Calculated results with some random noise added

- ferroelectric orthorhombic HfO2, nearest-neighbor pair of an extra, interstitial H atom and a Ta atom occupying a Hf site: approximate HSE06 (remark: some electrons of Ta_Hf–H_i(-5) may be the host's own) -3/-5 thermodynamic level (from VBM) 6.8 eV